trigonal AlAs$_{2}$GaSi$_{2}$ [P3m1], at 300 K by ML-DFT (r2SCAN) => phonon thermal diffusivity D$_{ph}$ 32.6 mm²/s
K3Be3Cr3Cd8S23 [P21], at 300 K by ML-DFT (r2SCAN) => phonon thermal diffusivity D$_{ph}$ 0.47 mm²/s
rhombohedral F$_{6}$PdSi [R$\bar{3}$], at 300 K by ML-DFT (r2SCAN) => phonon thermal diffusivity D$_{ph}$ 3.13 mm²/s
monoclinic BaCaMg$_{2}$Se$_{4}$ [P2/m], at 300 K by ML-r²SCAN+rVV10 => phonon thermal diffusivity D$_{ph}$ 1.22 mm²/s
tetragonal K$_{2}$La$_{4}$O$_{4}$Te$_{3}$ [I4/mmm], at 300 K by ML-DFT (r2SCAN) => phonon thermal diffusivity D$_{ph}$ 2.24 mm²/s
FeCo2Se2O2 [P21], at 300 K by ML-DFT (r2SCAN) => phonon thermal diffusivity D$_{ph}$ 1.43 mm²/s
monoclinic O$_{7}$P$_{2}$SrTe [P2$_{1}$/c], at 300 K by ML-r²SCAN+U => phonon thermal diffusivity D$_{ph}$ 0.97 mm²/s
orthorhombic As$_{2}$CsS$_{3}$ [Cmcm], at 300 K by ML-r²SCAN+rVV10 => phonon thermal diffusivity D$_{ph}$ 0.53 mm²/s
Ca2Ni3N8 [C2/m], at 300 K by ML-r²SCAN+U => phonon thermal diffusivity D$_{ph}$ 3.03 mm²/s
Mg(NH3)2Cl2 [Imma], at 300 K by ML-r²SCAN+rVV10 => phonon thermal diffusivity D$_{ph}$ 1.41 mm²/s
Co2HgS4 [Fd-3m], at 300 K by ML-DFT (r2SCAN) => phonon thermal diffusivity D$_{ph}$ 3.65 mm²/s
trigonal CaF$_{6}$GdNa [P3], at 300 K by ML-DFT (r2SCAN) => phonon thermal diffusivity D$_{ph}$ 0.77 mm²/s
tetragonal Al$_{2}$CoTe$_{4}$ [I$\bar{4}$2m], at 300 K by ML-r²SCAN+rVV10 => phonon thermal diffusivity D$_{ph}$ 6.2 mm²/s
orthorhombic F$_{26}$Sr$_{6}$Zn$_{7}$ [Immm], at 300 K by ML-DFT (r2SCAN) => phonon thermal diffusivity D$_{ph}$ 0.46 mm²/s
monoclinic C$_{2}$LaMgN$_{4}$ [C2/c], at 300 K by ML-DFT (r2SCAN) => phonon thermal diffusivity D$_{ph}$ 1.92 mm²/s
BaSrTiNiO6 [P-3m1], T/K = 300 by ML-r²SCAN+U => phonon thermal diffusivity D$_{ph}$ 1.35 mm²/s
orthorhombic BiCrMnO$_{8}$Sr$_{3}$ [Amm2], at 300 K by ML-r²SCAN+U => phonon thermal diffusivity D$_{ph}$ 1.38 mm²/s
wurtzite-stannite CdCu$_{2}$S$_{4}$Si, at 300 K by ML-DFT (r2SCAN) => phonon thermal diffusivity D$_{ph}$ 2.07 mm²/s
monoclinic GeSe$_{2}$Sn [Pm], at 300 K by ML-r²SCAN+rVV10 => phonon thermal diffusivity D$_{ph}$ 1.39 mm²/s
tetragonal BBa$_{2}$Cl$_{17}$Hf$_{6}$ [I4/m], at 300 K by ML-r²SCAN+rVV10 => phonon thermal diffusivity D$_{ph}$ 0.43 mm²/s
cubic PdSbTb [F$\bar{4}$3m], at 300 K by ML-DFT (r2SCAN) => phonon thermal diffusivity D$_{ph}$ 4.1 mm²/s
monoclinic Na$_{2}$O$_{6}$PaU [P2$_{1}$/c], at 300 K by ML-r²SCAN+U => phonon thermal diffusivity D$_{ph}$ 1.23 mm²/s
Ca5Mg2Zn3Mo15O40 [Cc], at 300 K by ML-r²SCAN+U => phonon thermal diffusivity D$_{ph}$ 1.73 mm²/s
Hg2Co3CrS8 [R-3m], at 300 K by ML-DFT (r2SCAN) => phonon thermal diffusivity D$_{ph}$ 3.41 mm²/s
monoclinic CaCoGe$_{2}$S$_{6}$ [C2/c], at 300 K by ML-r²SCAN+U => phonon thermal diffusivity D$_{ph}$ 0.90 mm²/s
BiRhGeS4 [Imma], at 300 K by ML-DFT (r2SCAN) => phonon thermal diffusivity D$_{ph}$ 1.47 mm²/s
monoclinic Al$_{2}$As$_{4}$Ba$_{2}$Sr [C2/m], at 300 K by ML-r²SCAN+rVV10 => phonon thermal diffusivity D$_{ph}$ 1.89 mm²/s
Cu4MnSi2S7 [C2], at 300 K by ML-DFT (r2SCAN) => phonon thermal diffusivity D$_{ph}$ 2.22 mm²/s
rhombohedral B$_{6}$LuO$_{18}$ScSr$_{6}$ [R$\bar{3}$], at 300 K by ML-DFT (r2SCAN) => phonon thermal diffusivity D$_{ph}$ 0.75 mm²/s
hexagonal strontium monoaluminate [P6$_{3}$], at 300 K by ML-DFT (r2SCAN) => phonon thermal diffusivity D$_{ph}$ 0.69 mm²/s
Zn2OS [P21], at 300 K by ML-r²SCAN+U => phonon thermal diffusivity D$_{ph}$ 5.2 mm²/s
monoclinic C$_{5}$H$_{3}$BrO$_{2}$ [P2$_{1}$/c], at 300 K by ML-DFT (r2SCAN) => phonon thermal diffusivity D$_{ph}$ 0.92 mm²/s